To the reader: each result here is what a machine-learned model estimates the named functional would give, not a calculation or measurement. Some random noise has been added.

When the Si_S-Re_Zn associate in cubic ZnS is treated with ML-HSE06 hybrid DFT, the binding energy (positive if they attract) (between neutral defects) is about 4.1 eV.
ML-r2SCAN meta-GGA predicts the work of separation (relaxed separated slabs minus the joined interface, per unit area, with the impurity on its preferred side) for an interface holding H impurities at 1.3e15 cm⁻² between cerium (001) and tantalum disilicide (10-11) (remark: not checked against measurements) to be about 2.3 J/m2.
The ML-HSE06 hybrid DFT data give the E<sub>b</sub> for neutral pair from neutral constituents (positive = bound) for the zirconium-scandium pair (Zr<sub>Si</sub>–Sc<sub>Si</sub>) in diamond cubic Si (Fd-3m) as about 2.60 eV.
ML-r2SCAN meta-GGA predicts the work of separation for silver (111) on lanthanum aluminate (10-14) with F at 4.9 atoms per nm² trapped beneath the film (remark: not checked against measurements) to be 1.4 J/m2.
Method: ML-HSE06 hybrid DFT; property: Eb (neutral defects, energy cost of separating the pair); structure: a Pt atom occupying a W lattice site complexed with a Se vacancy in 2H-WSe₂; value: 0.91 eV.
Question: For the antimony (0001)/Re-terminated rhenium diboride (0001) stack with an amount of Cl equivalent to 1.71 ML between the layers (remark: not checked against measurements), what is the work of adhesion (energy per area to part the interface into relaxed surfaces, leaving the impurity where the energy is lower) in ML-r2SCAN meta-GGA? Answer: 0.2 J/m2.
Question: For a complex of one vacancy and two Bi and one Al on adjoining lattice sites in Si-I (remark: all defects neutral), what is the total binding energy in ML-HSE06 hybrid DFT? Answer: about 5.26 eV.
Turning to a complex of an antimony dopant on an oxygen site and the nitrogen interstitial in copper oxide (Cu<sub>2</sub>O) (Pn-3m), the ML-HSE06 hybrid DFT pair binding energy for neutral defects (energy released on pairing) amounts to about 1.2 eV.
Q: What is the ML-r2SCAN meta-GGA segregation energy (minimum dopant energy over interface sites minus its energy within the semiconductor) for the Cu interstitial at the boundary between SiGe (110) and a film of ZrMo2 (remark: an idealized interface)? A: -2.55 eV.
With exchange and correlation described by ML-r2SCAN meta-GGA, the segregation energy per dopant atom for the Al_i defect at the interface of Be5Au on silicon (001) (remark: an idealized interface) is -2.62 eV.
For the tin (100)/molybdenum diboride (10-14) junction incorporating 0.40 ML of Al (remark: not checked against measurements), ML-r2SCAN meta-GGA gives the impurity-modified work of separation as about 0.9 J/m2.
With exchange and correlation described by ML-r²SCAN+rVV10, the interfacial work of separation (both surfaces relaxed, impurity retained by the one that binds it more strongly) for titanium carbide (001) coated with strontium (001), with 1.1e15 atoms/cm² of N at the boundary (remark: this method has passed no lab check, and failed one on pairs that react) is about 1.2 J/m2.
